Q: What does ML-r2SCAN+rVV10 give for Au(100) on top of Al(100) (remark: this method failed a lab check)?
A: The work of separation is 3.2 J/m².

Task: estimate the ML-DFT (r2SCAN) result for a neutral Ni vacancy in LaCoNi4 (P6/mmm) (Ni-rich).
Answer: defect formation energy 1.0 eV